## PdGeO4 in C2/m, N on O's site
ML-r²SCAN+rVV10 with HSE06 band edges results
remark: further charges may be stable
transition level above valence band (0/-1): 2.24 eV

## BeIr2Se4 in Fd-3m, Ir vacancy
ML-r²SCAN with HSE06 band edges results
remark: further charges may be stable
transition level above valence band (0/-1): 0.61 eV

## orthorhombic BiMnS3SbSe in Cmc21, #36, point defect As_Se
ML-hybrid DFT (HSE06) results
remark: further charges may be stable
transition level above valence band (0/-1): 0.29 eV

## orthorhombic MgMoO6Te in P21212, #18, point defect N_Te
ML-DD-RSH-CAM results
remark: further charges may be stable
transition level above valence band (0/-1): 2.45 eV

## α-Mg3Sb2, point defect Li_Mg
ML-r²SCAN+rVV10 with HSE06 band edges results
remark: further charges may be stable
transition level above valence band (0/-1): 0.00 eV

## orthorhombic Fe2MgO6Pd in Cmmm, #65, point defect V_O
ML-hybrid DFT (HSE06) results
remark: further charges may be stable
transition level above valence band (0/-1): 1.66 eV

## Ga8As7P in F-43m, Co on P's site
ML-DD-RSH-CAM results
remark: further charges may be stable
transition level above valence band (0/-1): 0.24 eV

## tetragonal AsHMg in P4/nmm, #129, point defect As_i
ML-hybrid DFT (HSE06) results
remark: further charges may be stable
transition level above valence band (0/-1): 0.78 eV

## Ca2Ta2O7 in C2/m, Ga on O's site
ML-r²SCAN with HSE06 band edges results
remark: further charges may be stable
transition level above valence band (0/-1): 4.11 eV

## Zn3ScGaO6 in R3m, Zn vacancy
ML-r²SCAN with HSE06 band edges results
remark: further charges may be stable
transition level above valence band (0/-1): 0.95 eV

## rhombohedral GeMgO3 in R-3, #148, point defect Ga_Ge
ML-hybrid DFT (HSE06) results
remark: further charges may be stable
transition level above valence band (0/-1): 1.02 eV

## orthorhombic Cu2MoO4 in Fddd, #70, point defect Sb_Mo
ML-DD-RSH-CAM results
remark: further charges may be stable
transition level above valence band (0/-1): 1.86 eV

## rhombohedral BiI3 in R-3, #148, point defect Ni_Bi
ML-DD-RSH-CAM results
remark: further charges may be stable
transition level above valence band (0/-1): 0.42 eV

## MgTe in P63/mmc, Cr on Te's site
ML-r²SCAN+rVV10 with HSE06 band edges results
remark: further charges may be stable
transition level above valence band (0/-1): 1.03 eV

## Ru2Ge3 in Pbcn, Ga on Ge's site
ML-DD-RSH-CAM results
remark: further charges may be stable
transition level above valence band (0/-1): 0.00 eV

## tetragonal CMgN2 in I-42d, #122, point defect Al_Mg
ML-hybrid DFT (HSE06) results
remark: further charges may be stable
transition level above valence band (0/-1): 4.41 eV

## monoclinic Ce2LaRb3Te6 in C2/m, #12, point defect N_Te
ML-hybrid DFT (HSE06) results
remark: further charges may be stable
transition level above valence band (0/-1): 0.87 eV

## tetragonal AlCuHg2S4 in I-4, #82, point defect Li_Hg
ML-r²SCAN+rVV10 with HSE06 band edges results
remark: further charges may be stable
transition level above valence band (0/-1): 0.05 eV

## Ba3HfF10 in Cmcm, K on Ba's site
ML-hybrid DFT (HSE06) results
remark: further charges may be stable
transition level above valence band (0/-1): 1.25 eV

## tetragonal BaO3Th in I4/mcm, #140, point defect N_O
ML-r²SCAN with HSE06 band edges results
remark: further charges may be stable
transition level above valence band (0/-1): 2.02 eV

## tetragonal AsGdOZn in P4/nmm, #129, point defect Rh_Zn
ML-DD-RSH-CAM results
remark: further charges may be stable
transition level above valence band (0/-1): 0.83 eV

## KNa11BiNb3O16 in C2, N on Bi's site
ML-r²SCAN with HSE06 band edges results
remark: further charges may be stable
transition level above valence band (0/-1): 2.71 eV

## trigonal BeIn2Mg15S19 in P312, #149, point defect Mn_In
ML-hybrid DFT (HSE06) results
remark: further charges may be stable
transition level above valence band (0/-1): 0.75 eV

## orthorhombic GeP2 in Pbam, #55, point defect V_P
ML-hybrid DFT (HSE06) results
remark: further charges may be stable
transition level above valence band (0/-1): 0.84 eV

## hexagonal Na2O9Si3Zr in P63/m, #176, point defect V_Na
ML-hybrid DFT (HSE06) results
remark: further charges may be stable
transition level above valence band (0/-1): 0.85 eV

## monoclinic Be3O4Sr in Cm, #8, point defect Cu_Sr
ML-hybrid DFT (HSE06) results
remark: further charges may be stable
transition level above valence band (0/-1): 2.36 eV

## triclinic FO3RaTa in P-1, #2, point defect V_O
ML-DD-RSH-CAM results
remark: further charges may be stable
transition level above valence band (0/-1): 6.64 eV

## Cd4(Se2S6)3 in C2/m, Se vacancy
ML-r²SCAN+rVV10 with HSE06 band edges results
remark: further charges may be stable
transition level above valence band (0/-1): 1.32 eV

## orthorhombic Cu2MgO4Si in Pmn21, #31, point defect Ga_Mg
ML-hybrid DFT (HSE06) results
remark: further charges may be stable
transition level above valence band (0/-1): 2.22 eV

## tetragonal LiPS4V2 in I-42m, #121, point defect Fe_V
ML-r²SCAN with HSE06 band edges results
remark: further charges may be stable
transition level above valence band (0/-1): 1.14 eV

## stannite-type Ag2S4SnZn, point defect Ag_Zn
ML-r²SCAN+rVV10 with HSE06 band edges results
remark: further charges may be stable
transition level above valence band (0/-1): 0.29 eV

## triclinic Ag2In3Mg15N15 in P-1, #2, point defect In_N
ML-r²SCAN with HSE06 band edges results
remark: further charges may be stable
transition level above valence band (0/-1): 1.35 eV